{"compound": "D022 NbGa3(001) with a X1-La2SiO5(100) overlayer", "method": "ML-r2SCAN+rVV10", "remark": "this method failed a lab check", "work of separation [J m⁻²]": 1.08}
{"compound": "HfRu on Si(111)", "method": "ML-r2SCAN with HSE06 band edges", "remark": "this method failed a lab check", "electron barrier height [eV]": 0.41}
{"compound": "BaSnO3", "space_group": "Pnma", "system": "(120) surface", "method": "ML-r2SCAN", "γ_surf [J m⁻²]": 1.25}
{"compound": "As(0001)–ML GaS interface", "method": "ML-r2SCAN+rVV10 with HSE06 band edges", "remark": "this method failed a lab check", "electron barrier height [eV]": 0.76}